Estimates, from a fitted model

Columns: ML-estimated bandgap [eV]; ML-estimated total thermal conductivity [W m⁻¹ K⁻¹]
ZnCd0.98Hg0.02C4S4N4: 3.87 2.00
Na0.15Li2.85CaMnN3: 1.24 4.17
NaAs(ZrS3)2: 2.01 1.20
Te7Cu2P4: 0.86 1.60
Zn0.09Cd2.91P2: 0.72 2.29
Zn0.93Mn0.07Te: 2.29 5.1
Ge3B2O6: 3.60 3.48
Sr3AlPbS4F3: 2.71 0.97
DyKSe2: 3.09 2.72
H7Rb3Ru: 3.46 1.31
CaO4SrZn2: 3.95 2.57
InSb0.11P0.89: 1.09 13.0
Gd4Te3O4: 1.26 5.7
HfS4Sr2: 1.98 1.31
Ca0.53Cd0.47O: 3.53 5.8
Ba2As1.56Bi0.44Se5: 1.26 0.472